Machine-learning estimates, not calculations

Q: What does ML-predicted HSE06 give for As on the Zr site paired with an extra, interstitial Be atom in monoclinic ZrO2 (P21/c)?
A: The binding energy (positive if they attract) (between neutral defects) is 2.84 eV.

Task: estimate the ML-HSE06 result for Mn at an Al site paired with O at a N site in wurtzite AlN (P63mc).
Answer: neutral-state association energy 4.12 eV

Task: estimate the estimated HSE06 result for Hf replacing a Ga atom paired with substitutional P on the Ga sublattice in wurtzite GaN.
Answer: binding energy for Hf_Ga(+1) + P_Ga(+2) → Hf_Ga–P_Ga(+3) -0.76 eV

Task: estimate the surrogate HSE06 result for a vacancy of Ge next to interstitial vanadium (V, which isn't a vacancy) in diamond-cubic Ge (Fd-3m).
Answer: E<sub>bind</sub> (neutral defects, positive if bound) 2.9 eV

Q: What does ML-predicted HSE06 give for C at a site normally held by Si immediately neighbouring Zn occupying one Si site in α-quartz SiO2?
A: The energy gain upon C_Si(0) + Zn_Si(-2) → C_Si–Zn_Si(-2) is 0.67 eV.

Q: What does estimated HSE06 give for the H_i defect with the Ca_Hf substitutional defect as its nearest neighbour in HfO2 (Pca21)?
A: The binding energy of the pair in charge state -3 is 0.15 eV.

Q: What does surrogate HSE06 give for the Co_i defect and Be substituting for Zn side by side in zinc-blende ZnSe?
A: The pair binding energy at total charge 0 is 0.19 eV.

Q: What does ML-HSE06 give for interstitial Cu next to interstitial Na in silicon?
A: The binding energy of the pair in charge state +2 is -0.23 eV.

Q: What does surrogate HSE06 give for the S_O-V_In pair in bixbyite In2O3 (Ia-3)?
A: The pair binding energy for a Fermi level at mid-gap is 5.26 eV.

Q: What does surrogate HSE06 give for a complex of a F interstitial and interstitial H in β-Ga2O3?
A: The complex binding energy for total charge 0 is 0.97 eV.

Q: What does estimated HSE06 give for a vacancy left by a missing Ge atom with the Ge vacancy as its nearest neighbour in α-quartz GeO2 (P3121)?
A: The binding energy of the complex formed via v_Ge(-2) + v_Ge(-2) → v_Ge–v_Ge(-4) is -0.03 eV.

Q: What does estimated HSE06 give for an aluminum atom occupying a zinc site next to indium substituting for gallium in InGaZnO4 (P2/m) (an ordered alloy)?
A: The binding energy for all-neutral constituents is 0 eV.